Compound & Space group & System & Theory & Remark & Result \\
\hline
Hf3Ge2 on AlN(000-1) & - & - & ML-r2SCAN & - & specific interface energy γ$_i$ 2.17 J m-2 \\
intermetallic K$_3$Au$_3$In & No. 12 & neutral point defect V$_\text{K}$, at the K-rich extreme & ML-r2SCAN & - & formation energy 1.15 eV \\
AlNbFe2P2 & P4/nmm & - & ML-r2SCAN & - & elastic shear modulus 91 GPa \\
amorphous Sn12Ag8S48Si32 & - & - & ML-r2SCAN with HSE06's shift & a learned potential made the glass; this method failed a lab check & estimated Tauc band gap 1.70 eV \\
CoSb$_2$Te$_5$ & No. 166 & - & ML-HSE06 & - & estimated electronic band gap 0.00 eV \\
C2/c Cu6Sn5(110) on Cmcm InI(111) & - & - & ML-r2SCAN+rVV10 with HSE06 band edges & this method failed a lab check & n-type Schottky barrier 0.82 eV \\
Nb$_3$HAs (132) & No. 63 & - & ML-r2SCAN & - & E$_{vac}$ − E$_F$ 3.99 eV \\
PtGe/InGaP$_2$ (001) interface & - & - & ML-r2SCAN & - & specific interface energy γ$_i$ 0.66 J m-2 \\